Estimates, from a fitted model

Columns: ML-estimated band gap energy [electron volts]; ML-estimated fusion temperature [kelvin]
Ni0.8Ba0.2ZrFe2O6, 1.9 1803
RbYCdSe3, 2.5 1361
MnH₄In₀.₇₅C₂.₂₅BrN, 2.7 661
AsEr₂NaS₇, 2.4 1121
strontium indium platinum phosphide SrIn₂Pt₄P₄, 0.61 1406
potassium rubidium cadmium telluride K₅.₆₄Rb₀.₃₆CdTe₄, 2.5 1075
zinc cadmium phosphide Zn₁.₈₇Cd₁.₁₃P₂, 1.1 1175
manganese gallium oxide Mn₀.₉₅Ga₀.₀₅O₄, 1.7 386
CaPr2Ti3O10, 3.3 1911
In0.3Cr0.7N, 1.2 1900
IrB₃As₃, 1.2 1609
KV2As3O13, 2.3 1024
K₄GeSe₃.₉₈S₀.₀₂, 2.4 955
ONiC₄N₄, 4.1 630
Li0.05Zn0.9Ge1.1Ga0.95N3, 3.1 1735
Li₂NiSn₂.₉₂Ti₀.₀₈S₈, 1.2 1014
Cu1.44Au0.36Se, 1.0 1113
Na2Ga2SiS6 (Fdd2), 3.7 1006
manganese palladium sulfide Mn₀.₉Pd₀.₁S₂, 1.6 1176
Cd₀.₆₈Mg₀.₃₂CO₃, 5.2 1256
TlBi₀.₄₄Sb₀.₅₆Te₂, 0.13 881
Ge₀.₉₅B₀.₀₅, 0.58 879
LiPS4Sr, 3.8 1145
Mn₀.₁Fe₀.₉GeN₂, 1.8 1652
Al0.94In0.06GaAs2, 1.9 1480
Ba₈.₀₀₇Ge₂.₀₀₂₁Si₀.₀₄₀₉Bi₇.₉₄₉Se₂₄, 0.78 1233
Ba2SmNi2TaO8, 3.0 2079
NdAsSe₃, 1.2 1133
samarium neodymium oxide Sm₁.₈Nd₀.₂O₃, 4.9 2447
Sr₀.₆Zn₀.₄SiN₂, 4.3 1880
AlAgGeS₄, 3.1 1111
ZnK₂C₂O₆, 5.7 934